- (0001)-oriented Ba1 Ca6 O17 V4 surface (R-3m), from the bulk band edges: ML-r2SCAN IP 5.37 eV
- (111)-oriented La1 Mg3 S7 Y1 surface (F-43m), from the bulk band edges: ML-HSE06 IP 6.00 eV